Estimated by a model fitted to DFT

Calculations on Ccce AuSn₄(010) covered by Cmcm Nb₂B₃(010) with surrogate r²SCAN+rVV10 yield an interfacial work of separation of 2.49 J/m2.